Crystal	Symmetry	Theory	Remark	Result
ScAl₃ deposited on SiGe (001)	-	ML-r2SCAN with HSE06 band edges	this method failed a lab check	Schottky barrier Φn 0.4 eV
BiW	Fd3̄m	ML-r²SCAN	-	direction-averaged coefficient of linear thermal expansion (CLTE) at room temperature 11 ×10⁻⁶ K⁻¹